Surrogate-model predictions

Ti(0001) on ZrW2(111) by estimated r2SCAN+rVV10 => work of separation 5.65 J/m²
V2AlC(0001) on AlO2H(100) by estimated r2SCAN+rVV10 (remark: this method failed a lab check: work of separation) => work of separation 0.94 J/m²
BP(110) on TlSbTe2(0001) by estimated r2SCAN+rVV10 => work of separation 0.51 J/m²
Fm-3m Co2FeAl(110) on Fm-3m SrS(100) by estimated r2SCAN+rVV10 (remark: this method failed a lab check: work of separation) => work of separation 0.77 J/m²
Im-3m W(111) on Fm-3m ZrN(100) by estimated r2SCAN+rVV10 => work of separation 2.99 J/m²
InSb(100) on KCl(100) by estimated r2SCAN+rVV10 => work of separation 0.3 J/m²
TiTc(111) on BaAgP(0001) by estimated r2SCAN+rVV10 (remark: this method failed a lab check: work of separation) => work of separation 1.84 J/m²
In(101) on SrTiN2(001) by estimated r2SCAN+rVV10 (remark: this method failed a lab check: work of separation) => work of separation 0.78 J/m²